1. CaO2H2(0001)/CaO(100) junction: ML-r2SCAN+rVV10 d_min (film–substrate) 1.69 angstrom
2. SmRh(100)/ScAlN2(010) [wurtzite (10-10)] junction: ML-r2SCAN+rVV10 d_min (film–substrate) 2.12 angstrom
3. LiBr(100)/TaRuSb(110) junction: ML-r2SCAN+rVV10 d_min (film–substrate) 2.67 angstrom
4. TaTe2(20-1)/ThCu2P2(0001) junction: ML-r2SCAN+rVV10 d_min (film–substrate) 2.66 angstrom
5. Mg2Si(110)/orthorhombic BaTiO3(010) junction, coincidence cell 2: ML-r2SCAN+rVV10 d_min (film–substrate) 1.95 angstrom
6. BaO(100)/NdOBr(001) junction: ML-r2SCAN+rVV10 d_min (film–substrate) 3.54 angstrom
7. F-43m NiMnSb(111) on R32 Ni3Se2(10-11): ML-r2SCAN+rVV10 d_min (film–substrate) 2.35 angstrom
8. LaCuOSe(100)/BaCu2O2(112) junction: ML-r2SCAN+rVV10 d_min (film–substrate) 1.97 angstrom